# Predictions of a model fitted to DFT for possibly hypothetical materials (not calculations)

compound, symmetry, functional, static dielectric constant κ
Cu2In2TeS3, C2, ML-DFT-r2SCAN, 13.0